Estimated by a model fitted to DFT

F-43m CdTe(110) on Pnma ThSe2(100); ML-predicted r2SCAN+rVV10; work of separation 0.3 J/m²
YGe3 (010)/hexagonal La (0001) interface; ML-predicted r2SCAN+rVV10; work of separation 3 J/m²
ZrTe (10-10)/K2S (111) interface; ML-predicted r2SCAN+rVV10 (remark: this method failed a lab check: work of separation); work of separation 0.2 J/m²
tetragonal MoO2 (001)/Mo3Ge (100) interface; ML-predicted r2SCAN+rVV10; work of separation 3.4 J/m²